Rough figures, taken from calculations and perturbed at random.

For Si at the Al position complexed with F at the O position (SiAl–FO) in rhombohedral lanthanum aluminium oxide (remark: at or just beyond a band edge in HSE06), the approximate DFT-HSE06 (0/+2) charge transition level below the CBM is about -0.29 eV.
Evaluating the (0/+1) charge transition level below the CBM for Re at the Mo position complexed with O at the S position (ReMo–OS) in molybdenite (moly disulfide) (P63/mmc) with approximate DFT-HSE06 gives 0.3 eV.
Approximate DFT-HSE06 | Ca at the Ga position complexed with C at the O position (CaGa–CO) in β-gallium sesquioxide (remark: the host may rearrange around C_O–Ca_Ga(+3); C_O–Ca_Ga(+3) may not be converged; the host may rearrange around C_O–Ca_Ga(+1)) | (+1/+3) charge transition level below the CBM | about 2.3 eV
What does approximate DFT-HSE06 give for the (0/+1) charge transition level below the CBM of As on Si's site next to interstitial Si in diamond cubic Si (Fd-3m) (remark: As_Si–Si_i(0) has rearranged away from the named sites)? about 0.18 eV.
Going by approximate DFT-HSE06, the (+2/+3) charge transition level below the CBM for a missing O atom complexed with a missing Al atom (VO–VAl) in corundum (aluminum(III) oxide) (remark: v_Al–v_O(+3) can rearrange into a lower defect; the host may rearrange around v_Al–v_O(+3); the host may rearrange around v_Al–v_O(+2)) should be 7.82 eV.
The approximate DFT-HSE06 number for the (-3/-1) charge transition level below the CBM of Y on Zr's site next to a vacancy of O in HfZrO4 (Pc, an ordered alloy) is about 0.1 eV.
Our approximate PBE0 estimate of the (0/+2) charge transition level below the CBM for a H interstitial defect complexed with F at the O position (H_{i}–F_{O}) in rutile germanium(IV) oxide (P42/mnm) (remark: at or just beyond a band edge in HSE06) is -0.17 eV.
For Ta at the Mo position complexed with Cl at the S position (TaMo–ClS) in 2H-moly disulfide (P63/mmc), we find the approximate DFT-HSE06 (-1/0) charge transition level below the CBM to be 0.17 eV.
We report the approximate DFT-HSE06 (-1/0) charge transition level below the CBM for a H interstitial defect complexed with a missing Ge atom (H_{i}–v_{Ge}) in zinc blende Si0.5Ge0.5 (ordered mixed crystal) (remark: v_Ge–H_i(0) can rearrange into a lower defect; v_Ge–H_i(-1) can rearrange into a lower defect) as about 0.8 eV.
The (0/+2) charge transition level below the CBM that approximate DFT-HSE06 assigns to N at the O position complexed with Ge at the La position (NO–GeLa) in A-type lanthanum sesquioxide is about 2.9 eV.
The (0/+1) charge transition level below the CBM that approximate DFT-HSE06 assigns to Si on La's site next to Sr on La's site in hexagonal La2O3 (P-3m1) is about 4.5 eV.
In this work, the (-4/-3) charge transition level below the CBM for Si on the N site complexed with P at the Si position (SiN–PSi) in β-trisilicon tetranitride (remark: some electrons of P_Si–Si_N(-3) may be the host's own; some electrons of P_Si–Si_N(-4) may be the host's own; P_Si–Si_N(-4) may not be converged; P_Si–Si_N can rearrange into a lower defect; the host may rearrange around P_Si–Si_N(-4)) at the approximate DFT-HSE06 level is about 0.28 eV.
Approximate DFT-HSE06 predicts the (-2/0) charge transition level below the CBM for Al on Hf's site next to interstitial H in monoclinic HfO2 (P21/c) to be 1.30 eV.
Approximate DFT-HSE06 predicts the (+1/+2) charge transition level below the CBM for N on O's site in HfSiO4 (I41/amd) to be 7.0 eV.
Here the (+1/+2) charge transition level below the CBM for Ta at the Zr position complexed with Si at the Zr position (TaZr–SiZr) in monoclinic zirconium(IV) oxide is given by approximate DFT-HSE06 as about 4.3 eV.
Approximate DFT-HSE06 | In on Si's site next to interstitial Fe in diamond cubic Si (Fd-3m) | (0/+1) charge transition level below the CBM | 1.57 eV
Method: approximate DFT-HSE06; property: (+3/+5) charge transition level below the CBM; structure: the O self-interstitial complexed with Cl at the O position (O_{i}–Cl_{O}) in monoclinic zirconium(IV) oxide (remark: Cl_O–O_i(+5) has rearranged away from the named sites; the host may rearrange around Cl_O–O_i(+5); Cl_O–O_i(+5) may not be converged; Cl_O–O_i(+3) has rearranged away from the named sites); value: 4.51 eV.
